largely disordered AlAu on amorphous HfO2; ML-r²SCAN (remark: a learned potential made the glass); unrelaxed work of separation 2.27 J/m^2
Ta3Rh on amorphous SiO2; ML-r²SCAN (remark: a learned potential made the glass); unrelaxed work of separation 2.04 J/m^2
crystalline CoAlN₂ deposited on a-HfO₂, with 4.5 interfacial O atoms per nm²; ML-r²SCAN (remark: a learned potential made the glass); unrelaxed work of separation 3.86 J/m^2
Y₃Fe deposited on a-SiO₂; ML-r²SCAN (remark: a learned potential made the glass); unrelaxed work of separation 3.09 J/m^2
Ta₃V deposited on a-ZrO₂; ML-r²SCAN (remark: a learned potential made the glass); unrelaxed work of separation 3.79 J/m^2
ZrW deposited on a-HfO₂; ML-r²SCAN (remark: a learned potential made the glass); unrelaxed work of separation 3.37 J/m^2
crystalline MoOs deposited on a-HfO₂; ML-r²SCAN (remark: a learned potential made the glass); unrelaxed work of separation 2.68 J/m^2
ZrGa deposited on a-Al₂O₃, with 2 interfacial O atoms per nm²; ML-r²SCAN (remark: a learned potential made the glass); unrelaxed work of separation 2.53 J/m^2